Properties predicted by machine learning for possibly hypothetical materials:

[ML-r2SCAN+SOC] C3H4AlN2Cl3 (space group P-1): linear spin-splitting coefficient of the conduction band = 0.0000 eV Å
[ML-r2SCAN+SOC] RaAl2Te4 (space group Cccm): linear spin-splitting coefficient of the conduction band = 0.0000 eV Å